{"compound": "Ni(111) on TaB(101) (CrB structure)", "method": "ML-r²SCAN+rVV10", "remark": "this method failed a lab check", "reversible work per unit area to separate the interface into two free surfaces [J/m²]": 4.6}
{"compound": "ordered MgTe0.875S0.125", "space_group": "F-43m, No. 216", "system": "magnesium vacancy (V_Mg) diffusion, ion charge: 2, path: the easiest", "method": "ML-HSE06 on a learned potential's paths", "migration barrier [eV]": 0.7}
{"compound": "Cu8 Ni4 Sc1 Y3", "space_group": "Pmmn, No. 59", "method": "ML-DFT (r2SCAN)", "plasma energy ħω_p [eV]": 3.5}
{"compound": "Ga1 In1 Se3", "space_group": "P6_1, No. 169", "method": "ML-r²SCAN, quasi-harmonic to first order", "mean linear thermal expansion coefficient at 300 K from r2SCAN [ppm/°C]": 10}